At the ML-r2SCAN+rVV10 with HSE06 band edges level, the hexagonal NbAu₂(112̄0)/cubic Lu₂Ti₂O₇(100) interface (remark: this method failed a lab check) shows a p-type Schottky barrier of 3.56 eV.
According to ML-r2SCAN+rVV10 with HSE06 band edges, the rhombohedral NiS(022̄1)/tetragonal Ga₂AsP(100) [zincblende (110)] interface (remark: this method failed a lab check) has a p-type Schottky barrier of 0.58 eV.